# Learned estimates of DFT results (not calculations)

Ba$_{6}$SbAu$_{2}$O$_{3}$ (C2/c) / ML-r²SCAN+rVV10 / K$_{0}$: 40.0 GPa
Nb2WIn (P4/mmm) / ML-r2SCAN meta-GGA / K$_{0}$: 175 GPa
Cs$_{4}$Cu$_{2}$O$_{3}$ (Cmcm) / ML-r²SCAN+U / K$_{0}$: 22.0 GPa
GaAl(H$_{2}$S)BrCl$_{5}$·H$_{2}$O (P2$_{1}$) / ML-r²SCAN+rVV10 / K$_{0}$: 9.6 GPa
WMo$_{2}$N (Im$\bar{3}$m) / ML-r2SCAN meta-GGA / K$_{0}$: 329 GPa
NdSb$_{3}$Te$_{6}$ (P2$_{1}$/c) / ML-r²SCAN+rVV10 / K$_{0}$: 27.4 GPa
PtRh$_{8}$ (I4/mmm) / ML-r2SCAN meta-GGA / K$_{0}$: 282 GPa
CaPd$_{3}$Mg$_{2}$ (P6$_{3}$/mmc) / ML-r2SCAN meta-GGA / K$_{0}$: 78 GPa
Mg$_{11}$Mn$_{7}$Fe$_{2}$VRhTiGe$_{7}$O$_{40}$ (R3m) / ML-r²SCAN+U / K$_{0}$: 175 GPa
Al$_{9}$Zn$_{9}$In$_{6}$Fe$_{4}$Ni$_{3}$ (I4$_{1}$md) / ML-r2SCAN meta-GGA / K$_{0}$: 94 GPa
Ca$_{6}$GeO$_{8}$ (Fm$\bar{3}$m) / ML-r2SCAN meta-GGA / K$_{0}$: 113 GPa
C$_{18}$H$_{18}$O$_{2}$ (P$\bar{1}$) / ML-r²SCAN+rVV10 / K$_{0}$: 12.7 GPa